{"compound": "As1 Ga2 In1 S4 Zn1", "space_group": "P1, No. 1", "method": "ML-r2SCAN+rVV10", "remark": "without LO-TO splitting", "highest zone-center phonon frequency [cm⁻¹]": 355}
{"compound": "Li2ScGaSe4", "space_group": "I-4", "method": "ML-r2SCAN+rVV10", "remark": "without LO-TO splitting", "highest zone-center phonon frequency [cm⁻¹]": 343}
{"compound": "Na2Ca2Si2O7", "space_group": "Ama2", "method": "ML-r²SCAN", "remark": "without LO-TO splitting", "highest zone-center phonon frequency [cm⁻¹]": 1026}
{"compound": "N12 Nb3 Ta1 Zn8", "space_group": "Cmc21, No. 36", "method": "ML-r²SCAN", "remark": "without LO-TO splitting", "highest zone-center phonon frequency [cm⁻¹]": 862}
{"compound": "O9 Sb2 Ti4", "space_group": "P321, No. 150", "method": "ML-r2SCAN+U", "remark": "without LO-TO splitting", "highest zone-center phonon frequency [cm⁻¹]": 760}
{"compound": "Rh1 S4 Sc2", "space_group": "Cm, No. 8", "method": "ML-r²SCAN", "remark": "without LO-TO splitting", "highest zone-center phonon frequency [cm⁻¹]": 373}
{"compound": "YInS3", "space_group": "R-3", "method": "ML-HSE06+D3", "remark": "without LO-TO splitting", "highest zone-center phonon frequency [cm⁻¹]": 335}
{"compound": "Gd1 O24 Sc15", "space_group": "C2, No. 5", "method": "ML-r²SCAN", "remark": "without LO-TO splitting", "highest zone-center phonon frequency [cm⁻¹]": 670}
{"compound": "La3Ga2Se7", "space_group": "P21", "method": "ML-r2SCAN+rVV10", "remark": "without LO-TO splitting", "highest zone-center phonon frequency [cm⁻¹]": 276}
{"compound": "F3 Fe1 Rb1", "space_group": "Cmmm, No. 65", "method": "ML-r2SCAN+U", "remark": "without LO-TO splitting", "highest zone-center phonon frequency [cm⁻¹]": 446}
{"compound": "Al4 Na14 O13", "space_group": "P21/c, No. 14", "method": "ML-r²SCAN", "remark": "without LO-TO splitting", "highest zone-center phonon frequency [cm⁻¹]": 825}
{"compound": "Bi2 O9 Ra1 Sr1 Ti2", "space_group": "P4mm, No. 99", "method": "ML-r2SCANh", "remark": "without LO-TO splitting", "highest zone-center phonon frequency [cm⁻¹]": 787}
{"compound": "Si4 V5", "space_group": "Pnma, No. 62", "method": "ML-r²SCAN", "remark": "without LO-TO splitting", "highest zone-center phonon frequency [cm⁻¹]": 498}
{"compound": "NiCl2", "space_group": "P1", "method": "ML-r2SCAN+U", "remark": "without LO-TO splitting", "highest zone-center phonon frequency [cm⁻¹]": 303}
{"compound": "Cd2SiO4", "space_group": "Pnma", "method": "ML-GGA-PBEsol", "remark": "without LO-TO splitting", "highest zone-center phonon frequency [cm⁻¹]": 942}
{"compound": "In2 O16 Rb2 Te6", "space_group": "P-1, No. 2", "method": "ML-r²SCAN", "remark": "without LO-TO splitting", "highest zone-center phonon frequency [cm⁻¹]": 791}
{"compound": "SbSe3", "space_group": "P1", "method": "ML-r2SCAN+rVV10", "remark": "without LO-TO splitting", "highest zone-center phonon frequency [cm⁻¹]": 256}
{"compound": "Ba6 Cu1 Mn1 Nb2 O18 Sb2", "space_group": "P1, No. 1", "method": "ML-r2SCAN+U", "remark": "without LO-TO splitting", "highest zone-center phonon frequency [cm⁻¹]": 782}
{"compound": "Li2CoSiO4 (lithium cobalt silicate)", "space_group": "Pmn21, No. 31", "method": "ML-r2SCAN+U", "remark": "without LO-TO splitting", "highest zone-center phonon frequency [cm⁻¹]": 936}
{"compound": "Ag1 Cd1 Ga1 Se4 Sn1", "space_group": "I-4, No. 82", "method": "ML-r2SCAN+rVV10", "remark": "without LO-TO splitting", "highest zone-center phonon frequency [cm⁻¹]": 231}
{"compound": "Mg1 O4 Y2", "space_group": "Pnma, No. 62", "method": "ML-r²SCAN", "remark": "without LO-TO splitting", "highest zone-center phonon frequency [cm⁻¹]": 754}
{"compound": "Cs1 O2 Y1", "space_group": "R-3m, No. 166", "method": "ML-r2SCAN+rVV10", "remark": "without LO-TO splitting", "highest zone-center phonon frequency [cm⁻¹]": 476}
{"compound": "Pt3 Ti1", "space_group": "Pm-3m, No. 221", "method": "ML-r²SCAN", "remark": "without LO-TO splitting", "highest zone-center phonon frequency [cm⁻¹]": 196}
{"compound": "Ag1 B1 F2 O1", "space_group": "P21/c, No. 14", "method": "ML-r²SCAN", "remark": "without LO-TO splitting", "highest zone-center phonon frequency [cm⁻¹]": 1363}
{"compound": "Ni4Sn3", "space_group": "R-3m", "method": "ML-r²SCAN", "remark": "without LO-TO splitting", "highest zone-center phonon frequency [cm⁻¹]": 264}
{"compound": "Cr1 La1 O6 Sb1", "space_group": "P42nm, No. 102", "method": "ML-r2SCAN+U", "remark": "without LO-TO splitting", "highest zone-center phonon frequency [cm⁻¹]": 750}
{"compound": "Ba1 F3 K1", "space_group": "Pnma, No. 62", "method": "ML-r²SCAN", "remark": "without LO-TO splitting", "highest zone-center phonon frequency [cm⁻¹]": 345}
{"compound": "Al1 Cu4", "space_group": "P213, No. 198", "method": "ML-r²SCAN", "remark": "without LO-TO splitting", "highest zone-center phonon frequency [cm⁻¹]": 365}
{"compound": "Cl6 Cs2 Li1 Sc1", "space_group": "R-3m, No. 166", "method": "ML-r2SCAN+rVV10", "remark": "without LO-TO splitting", "highest zone-center phonon frequency [cm⁻¹]": 354}
{"compound": "Mg7F16", "space_group": "R-3", "method": "ML-r2SCAN+U", "remark": "without LO-TO splitting", "highest zone-center phonon frequency [cm⁻¹]": 577}
{"compound": "Cr1 F6 K3", "space_group": "R-3, No. 148", "method": "ML-r2SCAN+U", "remark": "without LO-TO splitting", "highest zone-center phonon frequency [cm⁻¹]": 543}
{"compound": "Rh1 Sn3", "space_group": "Im-3, No. 204", "method": "ML-r²SCAN", "remark": "without LO-TO splitting", "highest zone-center phonon frequency [cm⁻¹]": 192}